ML-hybrid DFT (HSE06) predicts that a chlorine-on-rubidium antisite in RbPuO3Cl (P2_1/m, no. 11) (remark: further charges may be stable) has a (+/0) level relative to the valence band maximum of 0.9 eV.